Estimates, from a fitted model

Columns: ML-estimated mean atomic volume [Å³]; ML-estimated Debye temperature [kelvin]
Ba1 F7 Na1 Zn2 13.29 333
Cl1 La1 26.8 226
Co3 Sc13 21.3 310
Ag16 K2 Li6 O8 P2 Sr1 15.82 239
KLiCrH2O5 12.66 321
Cl7 Na1 Y2 27.0 214
LaTi2Co10 13.31 344
Bi1 Li1 Te2 28.9 175